Machine-learning estimates, not calculations

[ML-estimated HSE06] sapphire (Al2O3), silicon incorporated on the aluminum sublattice complexed with beryllium incorporated on the aluminum sublattice: E_bind (positive means attraction) for Be_{Al}[-] + Si_{Al}[+] ⇌ (Be_{Al}-Si_{Al})[0] = 0.64 eV
[ML-predicted HSE06] low quartz (SiO2), tellurium incorporated on the oxygen sublattice complexed with sulfur incorporated on the oxygen sublattice: E_bind (positive means attraction) for S_{O}[0] + Te_{O}[+] ⇌ (S_{O}-Te_{O})[+] = 0.94 eV
[surrogate HSE06] cubic BAs (F-43m, cubic), vacancy on the boron sublattice complexed with an arsenic antisite on the boron site (remark: shallow levels aren't counted): donor level (+/0) below Ec = 1.28 eV
[surrogate HSE06] wurtzite AlN (P63mc), Na on Al's site next to Nb on Al's site (remark: shallow levels aren't counted): double acceptor level (-/2-) below Ec = 0.68 eV
[surrogate r2SCAN] HfO2 (Pca21, orthorhombic), migration of the Br_{O}–V_{O} pair, polar orthorhombic, charge state +1: migration barrier = 2.94 eV
[ML-estimated HSE06] C (Fd-3m), Be on C's site next to interstitial F: E_bind (positive means attraction) for neutral defects = 3.58 eV
[surrogate HSE06] zinc-blende ZnS, selenium incorporated on the sulfur sublattice complexed with carbon incorporated on the zinc sublattice: E_bind (positive means attraction) for Fermi energy at mid-gap = 0.74 eV
[ML-estimated HSE06] 2H-MoS2 (P63/mmc), Re on Mo's site next to interstitial Cl (remark: shallow levels aren't counted): donor level (+/0) above Ev = 0.58 eV
[ML-estimated HSE06] c-In2O3, hydrogen in an interstitial position complexed with gallium incorporated on the oxygen sublattice (remark: shallow levels aren't counted): transition level (4+/2+) above Ev = 1.48 eV
[surrogate HSE06] rhombohedral LaAlO3, oxygen antisite on the aluminum site complexed with chlorine incorporated on the oxygen sublattice (remark: shallow levels aren't counted): transition level (2-/4-) below Ec = 0.07 eV
[ML-HSE06] Si-I, vanadium in an interstitial position complexed with substitutional germanium (remark: shallow levels aren't counted): double donor level (2+/+) below Ec = 0.76 eV
[surrogate HSE06] h-BN, nickel in an interstitial position complexed with chromium in an interstitial position (remark: shallow levels aren't counted): double donor level (2+/+) above Ev = 1.51 eV
[surrogate HSE06] α-quartz GeO2 (P3121, trigonal), hydrogen in an interstitial position complexed with calcium incorporated on the germanium sublattice: E_bind (positive means attraction) for Ca_{Ge}[2-] + H_{i}[+] ⇌ (Ca_{Ge}-H_{i})[-] = 2.57 eV
[ML-predicted HSE06] zinc-blende SiGe (F-43m), Sn on Ge's site next to interstitial Fe, an ordered alloy (remark: shallow levels aren't counted): donor level (+/0) above Ev = 0.53 eV
[ML-r2SCAN] Si2N2O (Cmc21, orthorhombic), molybdenum hopping between interstitial positions, orthorhombic, charge state +3: migration barrier = 0.95 eV
[ML-predicted r2SCAN] HfSiO4 (I41/amd, tetragonal), bismuth hopping between interstitial positions, zircon-type, charge state +1: migration barrier = 0.37 eV
[ML-HSE06] beta-SiC, tellurium incorporated on the carbon sublattice complexed with nitrogen incorporated on the carbon sublattice: E_bind (positive means attraction) for neutral defects = 0.01 eV
[ML-estimated HSE06] rutile TiO2 (P42/mnm, tetragonal), potassium incorporated on the titanium sublattice complexed with copper incorporated on the titanium sublattice: E_bind (positive means attraction) for Cu_{Ti}[-] + K_{Ti}[0] ⇌ (Cu_{Ti}-K_{Ti})[-] = 1.08 eV
[ML-HSE06] rutile SnO2 (P42/mnm), C on O's site next to Si on Sn's site: E_bind (positive means attraction) for C_{O}[6+] + Si_{Sn}[0] ⇌ (C_{O}-Si_{Sn})[6+] = 1.88 eV
[ML-estimated HSE06] diamond-cubic Ge (Fd-3m, cubic), substitutional potassium complexed with substitutional copper: E_bind (positive means attraction) for Cu_{Ge}[-] + K_{Ge}[-] ⇌ (Cu_{Ge}-K_{Ge})[2-] = 1.63 eV
[ML-HSE06] baddeleyite (ZrO2), cobalt in an interstitial position complexed with a vacancy on the oxygen sublattice: E_bind (positive means attraction) for V_{O}[2+] + Co_{i}[+] ⇌ (V_{O}-Co_{i})[3+] = 0.18 eV
[ML-HSE06] β-Ga2O3, vacancy on the oxygen sublattice complexed with calcium incorporated on the gallium sublattice: E_bind (positive means attraction) for Ca_{Ga}[-] + V_{O}[2+] ⇌ (Ca_{Ga}-V_{O})[+] = 1.34 eV
[ML-estimated HSE06] ZnTe (F-43m, cubic), gold hopping between interstitial positions, zinc-blende, charge state +1: migration barrier = 0.38 eV
[surrogate HSE06] hexagonal La2O3 (P-3m1, trigonal), sulfur incorporated on the oxygen sublattice complexed with phosphorus incorporated on the oxygen sublattice: E_bind (positive means attraction) for P_{O}[+] + S_{O}[0] ⇌ (P_{O}-S_{O})[+] = 1.18 eV
[estimated HSE06] cubic Y2O3 (Ia-3, cubic), hydrogen in an interstitial position complexed with chlorine in an interstitial position (remark: shallow levels aren't counted): donor level (+/0) above Ev = 2.15 eV
[ML-HSE06] CuAu-type In0.5Ga0.5As, vacancy on the gallium sublattice complexed with phosphorus incorporated on the arsenic sublattice, atomically ordered alloy (remark: shallow levels aren't counted): double acceptor level (-/2-) above Ev = 0.39 eV
[surrogate HSE06] zinc-blende GaAs (F-43m, cubic), vacancy on the gallium sublattice complexed with scandium incorporated on the gallium sublattice: E_bind (positive means attraction) for Sc_{Ga}[0] + V_{Ga}[-] ⇌ (Sc_{Ga}-V_{Ga})[-] = 0.18 eV
[surrogate HSE06] zinc-blende InP (F-43m), Sn on In's site next to interstitial Co (remark: shallow levels aren't counted): double donor level (2+/+) below Ec = 0.06 eV
[estimated HSE06] wurtzite BeO, gallium incorporated on the beryllium sublattice complexed with fluorine incorporated on the oxygen sublattice: E_bind (positive means attraction) for Fermi energy at the valence band edge = -1.02 eV
[ML-estimated HSE06] fluorite CaF2, silicon incorporated on the calcium sublattice complexed with antimony incorporated on the calcium sublattice (remark: shallow levels aren't counted): transition level (+/-) above Ev = 6.51 eV
[ML-HSE06] 2H-WSe2 (P63/mmc, hexagonal), fluorine in an interstitial position complexed with potassium incorporated on the tungsten sublattice: E_bind (positive means attraction) for K_{W}[+] + F_{i}[-] ⇌ (K_{W}-F_{i})[0] = 1.26 eV
[ML-r2SCAN] ZnO (P63mc, hexagonal), argon hopping between interstitial positions, wurtzite, charge state 0: migration barrier = 0.84 eV